Surrogate-model predictions for known or invented materials (not simulated directly):

CoLi₂O₈Se₃ (R3̄m, #166) | ML-r²SCAN+U | T_MF: 5.8 K